Machine-learning estimates for real and hypothetical materials (not calculations)

Calculations on CdInSbTe [R3m, #160] with ML-DFT (r2SCAN) yield a CBM effective mass of 0.054 m_0.
With ML-r2SCAN+rVV10, we obtain for PbAu2O3(O2) [P-1] a CBM effective mass of 1.03 m_0.
With ML-DFT (r2SCAN), we obtain for KAc2CuTe4 [Cmcm, #63] a CBM effective mass of 0.56 m_0.
With ML-r2SCAN+rVV10, we obtain for NaP4O6At [P6/mmm, #191] a CBM effective mass of 0.61 m_0.
Calculations on Sr4Cd4Pb4BrCl7O8 [P-1, #2] with ML-DFT (r2SCAN) yield a CBM effective mass of 0.81 m_0.
Calculations on K3Nb3Zn2Mo3O20 [P3, #143] with ML-DFT (r2SCAN) yield a CBM effective mass of 4.5 m_0.
With ML-r2SCAN+U, we obtain for Lu2Mn14Fe11CuO37 [Pmn2_1, #31] a CBM effective mass of 2.9 m_0.
Calculations on Ni2FeOsO6 [R3, #146] with ML-r2SCAN+U yield a CBM effective mass of 3.3 m_0.
With ML-r2SCAN+rVV10, we obtain for ScHf(CN2)2N [P-1, #2] a CBM effective mass of 1.21 m_0.
Calculations on Cs3Sr2UTe6 [C2/m, #12] with ML-r2SCAN+rVV10 yield a CBM effective mass of 5.1 m_0.
Calculations on FrAlVF10 [P2_1/c, #14] with ML-r2SCAN+U yield a CBM effective mass of 33 m_0.
Calculations on ScAsSe3 [C2/m, #12] with ML-r2SCAN+rVV10 yield a CBM effective mass of 0.40 m_0.
With ML-DFT (r2SCAN), we obtain for HfIn7F25 [R3m, #160] a CBM effective mass of 0.54 m_0.
Calculations on NaMo3O8 [C2/m, #12] with ML-r2SCAN+U yield a CBM effective mass of 2.18 m_0.
Calculations on YBaF5 [C2/c] with ML-r2SCAN+U yield a CBM effective mass of 1.45 m_0.
With ML-DFT (r2SCAN), we obtain for Al2SiO5 [P-1, #2] a CBM effective mass of 0.43 m_0.
Calculations on BaHf(AsO4)2 [P-3, #147] with ML-DFT (r2SCAN) yield a CBM effective mass of 0.62 m_0.
With ML-DFT (r2SCAN), we obtain for TlAlGeO3 [P2_1/m, #11] a CBM effective mass of 0.48 m_0.
Calculations on Rb3RuCl4F2 [I4/mmm, #139] with ML-r2SCAN+U+rVV10 yield a CBM effective mass of 25.3 m_0.
Calculations on RbBi(MoO4)2 [P-3, #147] with ML-DFT (r2SCAN) yield a CBM effective mass of 2.44 m_0.
Calculations on RbAgYCl5 [C2/c] with ML-r2SCAN+rVV10 yield a CBM effective mass of 0.78 m_0.
Calculations on Cs3SbH2 [P-1, #2] with ML-DFT (r2SCAN) yield a CBM effective mass of 0.55 m_0.
With ML-DFT (r2SCAN), we obtain for Cs2NbOF5 [Pbcn, #60] a CBM effective mass of 32 m_0.
With ML-DFT (r2SCAN), we obtain for BaPdO3 [P6_3/mmc, #194] a CBM effective mass of 1.69 m_0.